NiIr₅B₄ (C2/m) was studied in ML-DFT-r2SCAN, where its plasma frequency equals 5.30 eV.